rhombohedral RbHoS₂ (0001)/rhombohedral Sb (0001) interface; ML-r2SCAN+rVV10 (remark: this method failed a lab check); work of separation W_sep 0.24 J m⁻²
cubic CoSi₂ (111)/monoclinic LaNbO₄ (221̄) interface; ML-r2SCAN+rVV10 (remark: this method failed a lab check); work of separation W_sep 1.37 J m⁻²
tetragonal AgAlS₂ (101)/tetragonal Ba₃SiO₅ (110) interface; ML-r2SCAN+rVV10 (remark: this method failed a lab check); work of separation W_sep 1.41 J m⁻²
cubic AlSb (110)/cubic Be₂C (111) interface, fit 2; ML-r2SCAN+rVV10 (remark: this method failed a lab check); work of separation W_sep 0.38 J m⁻²
monoclinic TaAs₂ (201̄)/orthorhombic ScAlN₂ (010) [wurtzite (10-10)] interface; ML-r2SCAN+rVV10 (remark: this method failed a lab check); work of separation W_sep 1.72 J m⁻²
F-43m ScNiSb(110) on P-4m2 CdZnTe2(112) [zincblende (110)]; ML-r2SCAN+rVV10 (remark: this method failed a lab check); work of separation W_sep 1.62 J m⁻²
I41/amd Mo2N(001) on I4/mmm Sr2TiO4(001); ML-r2SCAN+rVV10 (remark: this method failed a lab check); work of separation W_sep 1.32 J m⁻²
cubic Co₂FeAl (110)/tetragonal ThOS (001) interface; ML-r2SCAN+rVV10 (remark: this method failed a lab check); work of separation W_sep 1.66 J m⁻²
hexagonal MoS₂ (0001)/cubic CsCl (110) interface; ML-r2SCAN+rVV10 (remark: this method failed a lab check); work of separation W_sep 0.26 J m⁻²
Fm-3m Al(100) on P21/m ZrSe3(001); ML-r2SCAN+rVV10 (remark: this method failed a lab check); work of separation W_sep 0.75 J m⁻²
orthorhombic Ge₂ON₂ (110)/TiO₂ (101) [P4₂/mnm] interface; ML-r2SCAN+rVV10 (remark: this method failed a lab check); work of separation W_sep 1.85 J m⁻²
cubic TlBr (110)/monoclinic BiO₂ (100) interface; ML-r2SCAN+rVV10 (remark: this method failed a lab check); work of separation W_sep 0.50 J m⁻²
rhombohedral SmSI (0001)/orthorhombic CaSO₄ (010) interface; ML-r2SCAN+rVV10 (remark: this method failed a lab check); work of separation W_sep 0.20 J m⁻²
orthorhombic NiSi (011)/cubic NaCl (100) interface; ML-r2SCAN+rVV10 (remark: this method failed a lab check); work of separation W_sep 0.32 J m⁻²
cubic NiAl (110)/orthorhombic Ca₃VN₃ (001) interface; ML-r2SCAN+rVV10 (remark: this method failed a lab check); work of separation W_sep 1.78 J m⁻²
cubic Fe (100)/hexagonal YB₂ (101̄1) interface; ML-r2SCAN+rVV10 (remark: this method failed a lab check); work of separation W_sep 3.03 J m⁻²
cubic ZnTe (100)/cubic NaCl (100) interface; ML-r2SCAN+rVV10 (remark: this method failed a lab check); work of separation W_sep 0.31 J m⁻²
orthorhombic CuTe (001)/hexagonal Zr (0001) interface; ML-r2SCAN+rVV10 (remark: this method failed a lab check); work of separation W_sep 2.14 J m⁻²
trigonal TiSe₂ (0001)/orthorhombic Ti₃B₄ (001) interface; ML-r2SCAN+rVV10 (remark: this method failed a lab check); work of separation W_sep 1.98 J m⁻²
cubic Ge (100)/hexagonal Ta₂GaC (0001) interface; ML-r2SCAN+rVV10 (remark: this method failed a lab check); work of separation W_sep 3.58 J m⁻²
cubic NaCl (110)/SiO₂ (100) [P4₁2₁2] interface, fit 2; ML-r2SCAN+rVV10 (remark: this method failed a lab check); work of separation W_sep 1.46 J m⁻²
cubic LaCd (111)/orthorhombic NiSi (001) interface; ML-r2SCAN+rVV10 (remark: this method failed a lab check); work of separation W_sep 3.01 J m⁻²
cubic Ir (110)/cubic MgS (100) interface; ML-r2SCAN+rVV10 (remark: this method failed a lab check); work of separation W_sep 1.93 J m⁻²
tetragonal Bi₂O₂Te (103)/rhombohedral Fe₂O₃ (011̄2) interface; ML-r2SCAN+rVV10 (remark: this method failed a lab check); work of separation W_sep 0.99 J m⁻²